Estimates for ideal, clean interfaces

Calculations on I4/mcm Nb5Si3(100) on I4/mcm CoSn2(101) with estimated r2SCAN+rVV10 yield an interface separation energy of 2.82 J/m^2.

With estimated r2SCAN+rVV10, we obtain for C2/m NbAs2(001) on R-3m Sr2NI(10-11) (remark: this method failed a lab check: work of separation) an interface separation energy of 0.76 J/m^2.

Calculations on cubic In2O3(100) covered by tetragonal HfO2(001) with estimated r2SCAN+rVV10 yield an interface separation energy of 1.92 J/m^2.

With estimated r2SCAN+rVV10, we obtain for rhombohedral PtTe(0001) covered by hexagonal Hf3Al3C5(0001) an interface separation energy of 1.51 J/m^2.

Calculations on Ccce AuSn4(010) on I4/mmm TaNi2(001) with estimated r2SCAN+rVV10 yield an interface separation energy of 2.71 J/m^2.

With estimated r2SCAN+rVV10, we obtain for cubic Rb2SnCl6(100) covered by tetragonal CaMoO4(001) an interface separation energy of 0.27 J/m^2.

Calculations on hexagonal PtSb(10-10) covered by L12 HfIr3(100) with estimated r2SCAN+rVV10 yield an interface separation energy of 2.99 J/m^2.

With estimated r2SCAN+rVV10, we obtain for rutile IrO2(110) covered by rock-salt PaN(100) an interface separation energy of 4.92 J/m^2.

Calculations on P4/nmm PrOCl(001) on Fm-3m SnF3(100) with estimated r2SCAN+rVV10 yield an interface separation energy of 0.34 J/m^2.

With estimated r2SCAN+rVV10, we obtain for tetragonal BiOF(001) covered by cubic BaF2(111) an interface separation energy of 0.56 J/m^2.

Calculations on Cd(0001) in contact with C-ended Ti3AlC(111) with estimated r2SCAN+rVV10 (remark: this method has passed no lab check, and failed one on pairs that react) yield a work of interfacial separation per unit area of 1.88 J/m^2.

With estimated r2SCAN+rVV10, we obtain for antifluorite Li2O(111) covered by hexagonal Ru(0001) (remark: this method failed a lab check: work of separation) an interface separation energy of 0.71 J/m^2.